According to ML-r2SCAN+U, Mg3Ge3P2O12 (C2/m) has a shear modulus of 44.3 GPa.

At the ML-r²SCAN level, Ca3CdS4 (P-43m) shows a shear modulus of 8.1 GPa.

At the ML-r²SCAN level, VMo2Cr (F-43m) shows a shear modulus of 96 GPa.

According to ML-r2SCAN+rVV10, LaMg7 (Immm) has a shear modulus of 20.5 GPa.

At the ML-r²SCAN level, Cu2HgGa (P4/mbm) shows a shear modulus of 27.3 GPa.

According to ML-r2SCAN+rVV10, Ga2Ge2O7 (C2/c) has a shear modulus of 56 GPa.

At the ML-r²SCAN level, Zr2Cr2GaC3 (C2/m) shows a shear modulus of 113 GPa.

According to ML-r2SCAN+rVV10, ordered Al0.5In0.25Ga0.25 (Fm-3m) has a shear modulus of 13.1 GPa.